compound	symmetry	theory	product of resistivity and mean free path [×10⁻¹⁶ Ω m²]
MnPd4Si	C2/m	ML-r²SCAN	15.4
Ba2Ta3O9	P-3m1	ML-r²SCAN	27.2
Sr8CaAg4	P2/c	ML-r²SCAN	36.1
Co3Pd4Cu	C2/m	ML-r²SCAN	10.3
Zr4NS5	C2/m	ML-r²SCAN	32.5
TlNb12Te16	Cm	ML-r²SCAN+rVV10	72
SbRu4Ag6	I-42m	ML-r²SCAN	21.0
TmNbC2	Pnma	ML-r²SCAN	24.7
Zn20Cu5Ni2Ir3	P4/mmm	ML-r²SCAN	13.6
SbPd2S4	Imma	ML-r²SCAN	31.3
Ba3Zr2O6	I4/mmm	ML-r²SCAN	110
Ba2PdAl10	I4/mmm	ML-r²SCAN	23.4
WIn5Ag2	I4/mmm	ML-r²SCAN	17.5
Hf2FeMn2CuGa2	P-4m2	ML-r²SCAN	19.7
Hf2IrSn3	Fmmm	ML-r²SCAN	25.7
Te3Se2	R-3m	ML-r²SCAN+rVV10	14.2
U4Ti4Mn2Al7Si10	I4/mmm	ML-r²SCAN	33.1
Mg4Pt7Ga6	Im-3m	ML-r²SCAN	16.7
Sc2Fe7B8	P42/m	ML-r²SCAN	80
Fe7Zn3	C2/m	ML-r²SCAN	11.2
Sr2Rh2Ge	Ama2	ML-r²SCAN	27.8
NbV15Sn4	P4/mmm	ML-r²SCAN	33.0
Ho3Tl15Ga12IrPt3	Pmm2	ML-r²SCAN	24.9
Ba2MgIn	Cmcm	ML-r²SCAN	39.4
Ni5FeTe4	Pc	ML-r²SCAN	23.9
Y3Mg2Rh2PdRu	P2/m	ML-r²SCAN	20.7
SrY5Zn4	P4/mmm	ML-r²SCAN	22.0
Mg2Sc3Ga2	Cmmm	ML-r²SCAN	20.6
SrCaFe12Pb24	P1	ML-r²SCAN	31.0
Sc3Zr2HfN6	C2/m	ML-r²SCAN	11.3
YTa3In2BiP	P3121	ML-r²SCAN+rVV10	36.2
Ta3MoS8	Pma2	ML-r²SCAN+rVV10	52.2